Estimates for ideal, clean interfaces

orthorhombic Mo2C(101)/zircon-type YVO4(100) interface
functional: ML-predicted r²SCAN+rVV10
remark: this method failed a lab check: work of separation
work of separation W_sep: 1.62 J/m^2

MgCu2-type ZrW2(111)/corundum-type Mg4Nb2O9(0001) interface
functional: ML-predicted r²SCAN+rVV10
remark: this method failed a lab check: work of separation
work of separation W_sep: 2.51 J/m^2

trigonal HfSe2(0001)/cubic SrSe(100) interface
functional: ML-predicted r²SCAN+rVV10
work of separation W_sep: 0.35 J/m^2

rhombohedral Bi2GeTe4(0001)/anti-K2NiF4-type Ca4P2O(101) interface
functional: ML-predicted r²SCAN+rVV10
work of separation W_sep: 0.64 J/m^2

rhombohedral LiPb(01-12)/sillenite-type Bi12SiO20(110) interface
functional: ML-predicted r²SCAN+rVV10
remark: this method failed a lab check: work of separation
work of separation W_sep: 1.01 J/m^2

Fm-3m TiC(100) on Pmmn Cu3Al(021)
functional: ML-predicted r²SCAN+rVV10
work of separation W_sep: 1.93 J/m^2

oP10-CrB4(100)/cubic YSb(100) interface
functional: ML-predicted r²SCAN+rVV10
work of separation W_sep: 2.64 J/m^2

hexagonal Ta2AlC(0001)/tetragonal W2B(211) interface
functional: ML-predicted r²SCAN+rVV10
work of separation W_sep: 6.15 J/m^2